These calculated values have been blurred a little, so none is exact

According to approximate HSE06, a defect pair of a Li interstitial defect and Si on the Hf site in m-hafnium dioxide has a transition level above valence band (+1/-1) of 4.66 eV.
According to approximate HSE06, a defect pair of Cl on the C site and B on the C site in 4H-carborundum has a transition level above valence band (0/-1) of 3.74 eV.